Values estimated by a neural network for known or invented materials.

With ML-HSE06+SOC, we obtain for the AlₓGa₁₋ₓAs (x = 0.9375)/AlₓGa₁₋ₓAs (x = 0.625) heterojunction, (001) orientation, at the in-plane lattice constant of GaAs (remark: this method failed a lab check) a conduction band step from the first layer to the second layer of 0.17 eV.